Properties predicted by machine learning for real and hypothetical materials (not first-principles results):

Q: What does ML-DFT (r2SCAN) give for As5 Ni3 Y2 (Ibam, #72)?
A: The K/G is 2.59.

Q: What does ML-DFT (r2SCAN) give for Fe2 Ga3 La3 O14 Sn1 (P321, #150)?
A: The θ_Debye is 384 K.

Q: What does ML-r²SCAN+rVV10 give for Cl5 K1 Zn2 (P2_1/m, #11)?
A: The cohesive energy with SOC is 2.95 eV atom⁻¹.

Task: estimate the ML-DFT (r2SCAN) result for Al1 Cu4 La1 (F-43m, #216).
Answer: imaginary part of the dielectric constant due to interband transitions at 0.5 eV 22.6